Estimates for ideal, clean interfaces

| Compound | Method | Ideal work of separation (W<sub>sep</sub>) [J m⁻²] |
|---|---|---|
| film of Sr<sub>2</sub>Ge(001) on Bi<sub>2</sub>GeO<sub>5</sub>(110) | surrogate r2SCAN+rVV10 | 1.95 |
| P-3m1 CaMg2Bi2(10-11) on P42/mnm MnF2(101) | surrogate r2SCAN+rVV10 | 0.85 |